Rough figures, taken from calculations and perturbed at random.

The value we adopt for the approximate r2SCAN (VASP, relaxed) shift in the Schottky barrier for electrons of Se replacing Si in atomic plane 2 of the interface between amorphous Ti₀.₅₀Si₀.₅₀ and Si (site 1, coordinated to 1 Ti and 4 Si, wide sample 1) is 0.0 eV.
The approximate r2SCAN (Ansatz, on VASP's structure) result for the shift in the Schottky barrier for electrons of Si₀.₅Ge₀.₅ contacted by amorphous Ti₀.₅₀(Si,Ge)0.50 with indium substituted for germanium at site 15 of the film (adjacent to 5 Ti, 2 Ge and 2 Si, wide sample 4) is about 0.0 eV.
For the GeS/InSe vdW heterojunction, we find the approximate r2SCAN+rVV10 with HSE06 band edges CBO (GeS relative to InSe) to be about 0.99 eV.
The approximate r2SCAN functional places the bulk-to-interface segregation energy ΔE_seg (Si₀.₅Ge₀.₅ bulk reference) for the lithium interstitial defect at the interface formed by Si₀.₅Ge₀.₅ on the (111) face of silicon (1.95×10¹⁴ cm⁻²) (remark: the alloy is an ordered stand-in) at about 0.0 eV.
Property: Eb (solute–vacancy, positive = attractive); system: diffusion of the Ge_Rh-V_Rh complex in Rh (Fm3̄m, fcc); approximate r2SCAN value: 0.16 eV.
In the approximate HSE06 description of F on O's site next to interstitial H in cubic Sc2O3 (Ia-3), the pair binding energy for F_O⁺¹ + Hᵢ⁻¹ → (F_O–Hᵢ)⁰ (isolated defects minus complex) is 0.83 eV.
Approximate r2SCAN+rVV10 with HSE06 band edges | the tetragonal Si₃Ge(110) [diamond structure (100)]/rock-salt CdO(100) heterojunction | CBO (Si₃Ge relative to CdO) | about 2.1 eV
For diffusion of the Be_Zn-V_Zn complex in ZnSe (F4̄3m, zinc-blende, doubly negative), the highest saddle-point energy for solute jumps at the approximate HSE06 level of theory is 1.55 eV.
If you need the CBO (Al₀.₁₈₇₅Ga₀.₈₁₂₅As₀.₈₇₅P₀.₁₂₅ relative to Al₀.₃₁₂₅Ga₀.₆₈₇₅As) for the AlGaAs (Al content 31.25%)/Al₀.₁₈₇₅Ga₀.₈₁₂₅As₀.₈₇₅P₀.₁₂₅ interface, strained to GaAs (001), approximate HSE06 + SOC gives -0.22 eV.
This section concerns the As-doped a-Ti₀.₅₀Si₀.₅₀/Si contact (sample 15, dopant on Si site 1 in plane 2, with 4 Si neighbors), whose segregation energy E_seg from the bulk in approximate HSE06 + SOC is -0.40 eV.
What does approximate HSE06 give for the (0/-2) charge transition level above the VBM of the sodium-sodium pair (Na_Zn–Na_Zn) in cubic ZnS? about 1.3 eV.
Turning to sulfur hopping between interstitial positions in Al₂O₃ (R3̄c, corundum, doubly positive), the approximate HSE06 3D migration energy barrier Em amounts to about 1.8 eV.
For N in place of As or P at the interface of In0.5Ga0.5P on GaAs(001) (1.56×10¹⁴ per cm²), approximate r2SCAN gives the bulk-to-interface segregation energy ΔE_seg (In₀.₅Ga₀.₅P bulk reference) as about -0.02 eV.
For Zn substituting for Ge or Si at the Si/Si₀.₇₅Ge₀.₂₅(001) interface (1.66×10¹⁴ cm⁻²) (remark: the alloy is an ordered stand-in), the approximate r2SCAN energy of the impurity replacing Ge in the third atomic layer of Si₀.₇₅Ge₀.₂₅ with respect to the main interface site is about 0.06 eV.
Approximate HSE06 | O substituting for N at the In₀.₂₅Ga₀.₇₅N/GaN(0001) heterointerface (2.85×10¹⁴ cm⁻²) | bulk-to-interface segregation energy ΔE_seg (In₀.₂₅Ga₀.₇₅N bulk reference) | about 0.11 eV
